| compound | space group | functional | direct absorption at 589 nm [per μm] |
|---|---|---|---|
| KLi2(IO3)3 | P21/c | ML-r²SCAN shifted to the HSE06 gap | 0.0 |